Estimated by a model fitted to DFT

YNi2(100) [Fd-3m]/PrSF(001) [P4/nmm] junction by ML-estimated r²SCAN+rVV10 (remark: this method failed a lab check: work of separation) → W_sep 1.76 J m⁻²
CaF2(111) (fluorite type)/TiN(001) interface by ML-estimated r²SCAN+rVV10 (remark: this method failed a lab check: a work of adhesion's change between two substrates) → W_sep 0.62 J m⁻²
I4/mcm CsN3(110) on P63mc BeO(10-10) by ML-estimated r²SCAN+rVV10 → W_sep 0.14 J m⁻²
P-62m TaN(10-10) on P4/mbm Hf3Ge2(100) by ML-estimated r²SCAN+rVV10 → W_sep 3.96 J m⁻²
YCuS2(100) [Pnma]/LaSeF(10-10) [P63/mmc] junction by ML-estimated r²SCAN+rVV10 → W_sep 0.65 J m⁻²
VNi3(001) [I4/mmm]/V3Ge(100) [Pm-3n] junction by ML-estimated r²SCAN+rVV10 → W_sep 5.04 J m⁻²
TbHg(111) [Pm-3m]/Li3As(0001) [P63/mmc] junction by ML-estimated r²SCAN+rVV10 (remark: this method failed a lab check: work of separation) → W_sep 1.28 J m⁻²
Gd3GaO6(110) [Cmc21]/PbO(100) [Pbcm] junction by ML-estimated r²SCAN+rVV10 → W_sep 0.46 J m⁻²